ML estimates for real and hypothetical materials:

When NaFeAlH₆ (#173) is calculated with ML-r²SCAN, the hole effective mass is 11.2 mₑ.
When Zr₆SiBr₁₂ (#148) is calculated with ML-r²SCAN+rVV10, the hole effective mass is 2.82 mₑ.
When K₁₁Na₃HfI₁₂Cl₈ (#63) is calculated with ML-r²SCAN+rVV10, the hole effective mass is 3.16 mₑ.
When K₃Tl₃MnF₈ (#166) is calculated with ML-r²SCAN+U+rVV10, the hole effective mass is 12.0 mₑ.
We ran ML-r²SCAN+rVV10 on SrZrB₂S₆ (#148) and found that its hole effective mass is 1.05 mₑ.
When P₃₄H₂₂Pb₄ (#12) is calculated with ML-r²SCAN+rVV10, the hole effective mass is 1.11 mₑ.
We ran ML-r²SCAN on Sr₂In₂O₅ (#12) and found that its hole effective mass is 1.79 mₑ.
We ran ML-HSE06 with spin-orbit coupling where it matters, averaged at 300 K, over all directions on K₂LiLuSb₂ (#72) and found that its average effective mass of holes with the HSE06 hybrid functional is 0.65 mₑ.
We ran ML-r²SCAN+U on Li5La6Mn9Cr5S40 (P2/c) and found that its hole effective mass is 3.6 mₑ.
When MgCd₂As₂ (#73) is calculated with ML-r²SCAN, the hole effective mass is 0.45 mₑ.
When CrPuO₆ (#5) is calculated with ML-r²SCAN+rVV10, the hole effective mass is 9.6 mₑ.
We ran ML-r²SCAN on Ca₃IrPd₄RhSe₂O₁₈ (#163) and found that its hole effective mass is 7.1 mₑ.